Approximate values: calculated results with some random noise added.

Evaluating the segregation energy from bulk In0.5Al0.5As for As- or P-site N at the In0.5Al0.5As-on-InP(001) interface (1.43×10¹⁴ per cm²) with approximate r2SCAN gives about 0.20 eV.
We report the approximate r2SCAN upper limit on E_mig for 3D diffusion for Pd_i diffusion in hexagonal La2O3 (neutral) as about 0.54 eV.
The predicted metastable (-/2-) CTL above the VBM for O-site C paired with Zr-site La (C_O–La_Zr) in monoclinic ZrO2 (P21/c), using approximate r2SCAN, is about 3.06 eV.
The predicted energy for Si-site substitution in the second Si0.5Ge0.5 atomic layer with respect to the main interfacial site for substitutional Mg on Ge or Si sites at the Si0.5Ge0.5/Si(001) interface (1.69×10¹⁴ per cm²) (remark: the alloy is an ordered stand-in), using approximate HSE06, is 0.0 eV.
